crystal; space group; method; reflectance (450 nm) [%]
Co5PdZn6; Cmmm; ML-r²SCAN; 50
Ga2Pd2ScZn; R3m; ML-r²SCAN; 45
C2Ca6NPd3Sr3; P21/c; ML-r²SCAN; 37
Ca3Pt4Sb4; Immm; ML-r²SCAN; 40